# Output of a DFT surrogate for real and hypothetical materials (not calculations)

HfCu$_{2}$Pb (#123) / ML-r2SCAN / formation energy per atom 0.0 eV atom⁻¹
ordered In$_{0.25}$Al$_{0.75}$Sb (#215), Al–In antisite pair, charge: 0 / ML-r2SCAN+rVV10 / E$_{f}$ (close antisite pair) -0.1 eV
Al$_{2}$WO$_{6}$ (001) (#62) / ML-r2SCAN / surface energy 1.1 J m⁻²
Fm$\bar{3}$m Co$_{2}$FeAl(110)/Pcca BiGaO$_{3}$(001), lattice match 2 / ML-r2SCAN+rVV10 (remark: this method failed a lab check) / interfacial work of separation 1.5 J m⁻²
SrBe2B (Cmmm) / ML-optB86b-vdW / formation energy per atom 0.1 eV atom⁻¹
Hg in Cu at 400 K / ML-r2SCAN / grain boundary segregation free energy -0.6 eV
Sr$_{2}$HfO$_{4}$ (#138), Pm-for-Hf substitution (Pm$_\text{Hf}$) / an ML model of the study of a defect (r2SCAN, against HSE06's band edges, with one trapped carrier's self-interaction removed) (remark: further charges may be stable) / mid-gap defect formation energy in the most favourable chemical-potential limit 0.5 eV
P2/c InTaO$_{4}$(010)/P6$_{3}$/mmc BaAgP(10$\bar{1}$2) / ML-r2SCAN+rVV10 with HSE06 band edges / E$_{v}$(InTaO$_{4}$) - E$_{v}$(BaAgP) -3.7 eV
KRbMnCrCl$_{6}$ (#146) / ML-r2SCAN+U+rVV10 / m$_{h}$ 6 mₑ
Au$_{2}$SCl$_{2}$ (#2) / ML-r2SCAN+rVV10 / m$_{h}$ 0.6 mₑ
kesterite Ag$_{2}$ZnGeSe$_{4}$, neutral Se vacancy (V$_\text{Se}$), at the Se-rich extreme / ML-r2SCAN+rVV10 / formation enthalpy 2.0 eV
LaTl2Bi2 (Cmcm) / ML-r2SCAN+rVV10 / formation energy per atom -0.5 eV atom⁻¹